{"formula": "Ta35NiN18", "sg": "Cm", "case": "(201) surface plane", "xc": "ML-DFT-PBEsol", "surface formation energy [J/m2]": 3.07}
{"formula": "Ba(BrO3)2", "sg": "Pa-3", "case": "(100) surface plane", "xc": "ML-DFT-r2SCAN", "surface formation energy [J/m2]": 0.26}